Approximate values: calculated results with some random noise added.

The approximate r2SCAN meta-GGA (+3/+2) level relative to the valence band maximum for the B_{Ga}–N_{i} pair in wurtzite gallium nitride is -0.3 eV.
Checked the approximate PBE0 (+3/+2) level relative to the valence band maximum for the N_{O}–N_{O} pair in sapphire (alumina) (remark: the host may rearrange around N_O–N_O(+3)) and got 1.1 eV.
The approximate PBE0 data give the (+5/+2) level relative to the valence band maximum for a N_{O} center in hafnium silicate (I41/amd) (remark: N_O(+5) may not be converged; the host may rearrange around N_O(+5)) as 1.9 eV.
The approximate r2SCAN meta-GGA value of the (0/-1) level relative to the valence band maximum for the As_{C}–Mg_{C} pair in diamond (carbon) is about 3.4 eV.
When F on N's site next to Ge on Ga's site in wurtzite GaN (P63mc) is treated with approximate HSE06 hybrid DFT, the (+3/+1) level relative to the valence band maximum is 1.3 eV.
What does approximate HSE06 hybrid DFT give for the (+8/+6) level relative to the valence band maximum of the C_{O}–V_{O} pair in alpha-alumina (remark: the host may rearrange around C_O–v_O(+8); C_O–v_O(+8) may not be converged; C_O–v_O(+6) can rearrange into a lower defect; the host may rearrange around C_O–v_O(+6); C_O–v_O(+6) may not be converged)? 0.60 eV.
The predicted (+1/0) level relative to the valence band maximum for the As_{N}–P_{N} pair in wurtzite gallium nitride (P63mc), using approximate r2SCAN meta-GGA, is 0.5 eV.
